1. ZnₓMg₁₋ₓSe (x = 0.75)/Al₀.₂₅Ga₀.₇₅As₀.₁₈₇₅P₀.₅₆₂₅Sb₀.₂₅ interface on a (001) GaAs substrate: ML-HSE06 + spin-orbit coupling (remark: this method failed a lab check) ΔEv (Zn₀.₇₅Mg₀.₂₅Se relative to Al₀.₂₅Ga₀.₇₅As₀.₁₈₇₅P₀.₅₆₂₅Sb₀.₂₅) -1.15 eV